Estimated by a model fitted to DFT

| Compound | Space group | System | Method | Remark | Result |
|---|---|---|---|---|---|
| AlN | - | Ti-for-Al substitution neighboring a Li interstitial | surrogate HSE | shallow levels aren't counted | ε(+1/0) − Ev 4.06 eV |
| tetragonal ZrO2 | - | N interstitial migration, q = -1 | ML-estimated r²SCAN | - | migration barrier 1.13 eV |
| monoclinic HfO2 | - | B interstitial migration, q = -1 | ML-HSE | - | migration barrier 1.97 eV |
| 4H-SiC | - | Ge-for-C substitution neighboring a Si vacancy | ML-estimated HSE | - | complex binding energy for neutral defects (positive = bound) 2.91 eV |
| wurtzite BeO | - | V_Be-mediated W_Be diffusion, q = +2 | estimated r²SCAN | - | migration barrier 2.91 eV |
| Si | Fd-3m | Y migration by the vacancy mechanism, diamond-cubic, on Si's site, paired with a vacancy of Si, charge -2 | surrogate r²SCAN | - | migration barrier 2.47 eV |
| ZnO | - | Cu-for-Zn substitution neighboring a Ge-for-Zn substitution | estimated HSE | - | complex binding energy for Cu_Zn[0] + Ge_Zn[+2] → (Cu_Zn–Ge_Zn)[+2] (positive = bound) 0.2 eV |
| InP | - | Cd-for-In substitution neighboring a Fe-for-In substitution | ML-HSE | - | complex binding energy for Cd_In[−1] + Fe_In[0] + h⁺ → (Cd_In–Fe_In)[0] (positive = bound) 0.25 eV |